* CaIrFe in Imma: ML-r²SCAN, from the Fermi surface mean plasma frequency 3.21 eV
* La13H7C7O38 in R-3: ML-r²SCAN electron effective mass 13.5 electron masses
* CdAsP in I2_12_12_1, Zn_i: an ML model of the study of a defect (r²SCAN, against HSE06's band edges) (remark: further charges may be stable) defect's formation energy in mid-gap, under the growth that favours it 1.39 eV
* Ag5Se6 in C2/m: ML-r²SCAN phonon-limited resistivity at 300 K 100 μΩ cm
* a-Al0.8Pb0.2O1.4: ML-r²SCAN+rVV10 (remark: a learned potential made the glass) formation energy -2.90 eV/atom
* P-3m1 SrZn2P2(0001) on P6_3/mmc Cr2AlC(0001), coincidence cell 2: ML-r²SCAN+rVV10 (remark: this method failed a lab check) work of separation 3.02 J/m²
* SnSe2 monolayer supported on Pd(110): ML-r²SCAN+rVV10 with HSE06 band edges (remark: this method failed a lab check) electron barrier 0.18 eV
* S in Cu at 650 K: ML-r²SCAN free energy of segregation to grain boundaries -0.97 eV